These calculated values have been blurred a little, so none is exact

[approximate HSE06] baddeleyite-type HfO2, Si on Hf's site next to a vacancy of O (remark: some electrons of Si_Hf–v_O(-4) may be the host's own; some electrons of Si_Hf(-2) may be the host's own): binding energy (positive if they attract) (Fermi level at the conduction band's bottom) = 1.72 eV
[approximate DFT-HSE06] 4H-SiC, scandium replacing silicon paired with vanadium replacing silicon: pair binding energy for (Sc_Si-vanadium_Si)⁻¹ formed from Sc_Si⁻¹ + vanadium_Si⁰ (energy released on pairing) = 0.29 eV